Machine-learning estimates, not calculations

compound & symmetry & case & method & result \\
\hline
monoclinic HfO2 & P21/c & F on O's site next to interstitial Co & estimated HSE06 & binding energy (positive if they attract) (between neutral defects) 0.98 eV \\
diamond-cubic germanium & Fd-3m, no. 227 & chlorine–beryllium defect pair (Cl_i–Be_Ge) & ML-HSE06 & binding energy (positive if they attract) (Fermi level at the valence band's top) 1.2 eV \\
monoclinic HZO & Pc, no. 7 & zinc–aluminum defect pair (Zn_Hf–Al_Hf), ordered alloy & ML-HSE06 & binding energy (positive if they attract) (Al_Hf(0) + Zn_Hf(+1) → Al_Hf–Zn_Hf(+1)) 1.19 eV \\
wurtzite GaN & P63mc & S on N's site next to a vacancy of Ga & estimated HSE06 & binding energy (positive if they attract) (S_N(+1) + v_Ga(-2) → S_N–v_Ga(-1)) 2.58 eV \\
zinc blende SiGe & - & cobalt–barium defect pair (Co_Ge–Ba_Si), ordered alloy & estimated HSE06 & binding energy (positive if they attract) (Ba_Si(-1) + Co_Ge(-1) → Ba_Si–Co_Ge(-2)) 0.81 eV \\
alpha-quartz SiO2 & P3221 & Ca on Si's site next to interstitial Cr & surrogate HSE06 & binding energy (positive if they attract) (Ca_Si(-2) + Cr_i(0) → Ca_Si–Cr_i(-2)) 0.8 eV \\
monoclinic zirconium oxide & - & hydrogen–barium defect pair (H_i–Ba_Zr) & surrogate HSE06 & binding energy (positive if they attract) (Fermi level at the conduction band's bottom) 0.13 eV \\
cubic indium sesquioxide & - & nitrogen–chromium defect pair (N_i–Cr_i) & estimated HSE06 & binding energy (positive if they attract) (Cr_i(+2) + N_i(0) → Cr_i–N_i(+2)) 1.43 eV \\
3C-silicon carbide & F-43m, no. 216 & nitrogen–hydrogen defect pair (N_Si–H_C) & ML-estimated HSE06 & binding energy (positive if they attract) (H_C(-1) + N_Si(0) → H_C–N_Si(-1)) 1.97 eV \\
θ-aluminium oxide & C2/m, no. 12 & nickel–vacancy defect pair (Ni_i–Vac_Al) & ML-predicted HSE06 & binding energy (positive if they attract) (between neutral defects) 7.48 eV \\
β-Ga2O3 & C2/m & Be on Ga's site next to interstitial Mn & ML-predicted HSE06 & binding energy (positive if they attract) (between neutral defects) 3.45 eV \\
rutile germanium oxide & P4_2/mnm, no. 136 & cobalt–zirconium defect pair (Co_i–Zr_Ge) & estimated HSE06 & binding energy (positive if they attract) (Zr_Ge(0) + Co_i(+1) → Zr_Ge–Co_i(+1)) 0.23 eV \\
tetragonal hafnium orthosilicate & I4_1/amd, no. 141 & carbon–tungsten defect pair (C_i–W_Hf) & surrogate HSE06 & binding energy (positive if they attract) (Fermi level at the conduction band's bottom) -0.97 eV \\
wurtzite AlN & P63mc & Na on Al's site next to a vacancy of N & ML-estimated HSE06 & binding energy (positive if they attract) (Na_Al(0) + v_N(+1) → Na_Al–v_N(+1)) 3.66 eV \\
diamond cubic silicon & Fd-3m, no. 227 & nickel–manganese defect pair (Ni_i–Mn_i) & ML-predicted HSE06 & binding energy (positive if they attract) (between neutral defects) 0.34 eV \\
zinc blende indium(III) phosphide & - & strontium–phosphorus defect pair (Sr_In–P_In) & ML-predicted HSE06 & binding energy (positive if they attract) (Fermi level at mid-gap) 0.95 eV \\
2H-tungsten disulphide & P6_3/mmc, no. 194 & selenium–gallium defect pair (Se_S–Ga_W) & surrogate HSE06 & binding energy (positive if they attract) (Fermi level at the valence band's top) 0.06 eV \\
ZB gallium(III) arsenide & - & scandium–oxygen defect pair (Sc_Ga–O_As) & estimated HSE06 & binding energy (positive if they attract) (between neutral defects) 0.84 eV \\
rutile stannic oxide & - & antimony–chlorine defect pair (Sb_Sn–Cl_O) & ML-HSE06 & binding energy (positive if they attract) (Fermi level at the conduction band's bottom) -0.61 eV \\
wurtzite zinc(II) oxide & P6_3mc, no. 186 & cadmium–barium defect pair (Cd_Zn–Ba_Zn) & ML-estimated HSE06 & binding energy (positive if they attract) (Ba_Zn(0) + Cd_Zn(0) → Ba_Zn–Cd_Zn(0)) 0 eV \\